Within ML-r2SCAN, Ag₂Sn₆Bi₄Pb₁₈F₂₅ in P2₁/c, monoclinic is found to have a formation energy per atom of -1.74 eV atom⁻¹.

bilayer TlGeTe₃ was studied in ML-r2SCAN+rVV10 (remark: this method failed a lab check), where its interfacial work of separation equals 0.318 J m-2.

Within an ML model of the study of a defect (r2SCAN, against HSE06's band edges), a H interstitial defect in AgGeSiP₃ in Cm, monoclinic (remark: further charges may be stable) is found to have a defect formation energy for a midgap Fermi level, minimized over the allowed atomic chemical potentials of 1.49 eV.

Within ML-r2SCAN, Ga₇Y in Fmm2, orthorhombic is found to have a formation energy per atom of -0.20 eV atom⁻¹.

Within ML-HSE06, melt-quenched amorphous Si₀.₈La₀.₂O₁.₂N₀.₄₆₇ (remark: a learned potential made the glass) is found to have an estimated Eg including tail states of 4.54 eV.

Within ML-r2SCAN+rVV10, the (211) surface of Pb7InTe8 in Fm-3m is found to have an E_vac − EF of 4.42 eV.

Within ML-r2SCAN, palladium containing dissolved hafnium at 850 kelvin is found to have a ΔG_seg (bulk → GB) of 0.01 eV.

the 1L-ZrSe₂/Fe(110) interface was studied in ML-r2SCAN+rVV10, where its work of adhesion W_adh for rigid separation equals 1.62 J m-2.